ML estimates for known or invented materials (not first-principles results):

[ML-r²SCAN] crystalline W3TaN4/a-Al2O3 stack, with 4.5 O/nm² at the interface (remark: a learned potential made the glass; this method failed a lab check): effective work function (EWF) = 5.00 eV
[ML-r²SCAN] In3Al/a-SiO2 stack (remark: a learned potential made the glass; this method failed a lab check): effective work function (EWF) = 3.96 eV
[ML-r²SCAN] crystalline Nb3ZrN4/a-HfO2 stack, with 7 O/nm² at the interface (remark: a learned potential made the glass; this method failed a lab check): effective work function (EWF) = 4.84 eV
[ML-r²SCAN] NiPb/a-Al2O3 stack (remark: a learned potential made the glass; this method failed a lab check): effective work function (EWF) = 4.15 eV